# Neural-network predictions for known or invented materials

ML-r²SCAN gives RuAl on an AlGaSb2(001) substrate an interface energy per unit area of 0.78 J/m2. ML-r²SCAN gives Rh on a ZnSe(110) substrate an interface energy per unit area of 1.23 J/m2. ML-r²SCAN predicts that Zr3Si2 on ZnO(10-10) has an interface energy per unit area of -1.84 J/m2. ML-r²SCAN predicts that PtSi on a Ge(001) substrate has an interface energy per unit area of 0.66 J/m2. ML-r²SCAN gives IrGa on an In2AsP(001) substrate an interface energy per unit area of 0.68 J/m2. ML-r²SCAN gives Hf5Ge3 on an InGaP2(001) substrate an interface energy per unit area of -0.10 J/m2. ML-r²SCAN gives ZrPt3 on c-BN(110) an interface energy per unit area of 3.76 J/m2. ML-r²SCAN predicts that ScSe on a c-BN(001) substrate has an interface energy per unit area of 2.64 J/m2. ML-r²SCAN predicts that ScIr2 on a CdTe(001) substrate has an interface energy per unit area of 0.54 J/m2. ML-r²SCAN predicts that Sc3FeC4 on an InGaP2(110) substrate has an interface energy per unit area of -0.22 J/m2. ML-r²SCAN predicts that ScSb on InGaP2(110) has an interface energy per unit area of 0.13 J/m2. ML-r²SCAN predicts that Y on an AlGaAs2(110) substrate has an interface energy per unit area of -2.97 J/m2. ML-r²SCAN gives HfMo2 on a ZnO(10-10) substrate an interface energy per unit area of -1.89 J/m2. ML-r²SCAN predicts that MgPd on a N-terminated diamond(110) substrate has an interface energy per unit area of 5.07 J/m2. ML-r²SCAN predicts that WC on a ZnO(10-10) substrate has an interface energy per unit area of 2.41 J/m2. ML-r²SCAN predicts that VIr on a c-BN(001) substrate has an interface energy per unit area of 3.72 J/m2. ML-r²SCAN predicts that Pd3Sn on an InAs(001) substrate has an interface energy per unit area of 0.58 J/m2. ML-r²SCAN gives PtGe on O-terminated diamond(111) an interface energy per unit area of -2.11 J/m2. ML-r²SCAN predicts that Gd on InP(110) has an interface energy per unit area of -3.69 J/m2. ML-r²SCAN predicts that Zr2Rh on ZnO(000-1) has an interface energy per unit area of -5.47 J/m2. ML-r²SCAN gives Ta5B6 on a ZnTe(001) substrate an interface energy per unit area of 1.84 J/m2. ML-r²SCAN gives PtSn on a Si(110) substrate an interface energy per unit area of 0.34 J/m2. ML-r²SCAN predicts that Hf2Ga3 on a CdZnTe2(110) substrate has an interface energy per unit area of 0.92 J/m2. ML-r²SCAN gives ScGa on a c-BN(001) substrate an interface energy per unit area of 2.09 J/m2.